Per our discussion, Ba₀.₈₂Ca₂.₁₈MgTa₂O₉ (P3̄m1) has an ML-estimated bulk modulus of 150 GPa.

- InPdMn₂ (F4̄3m): ML-estimated Debye temperature ~ 230 K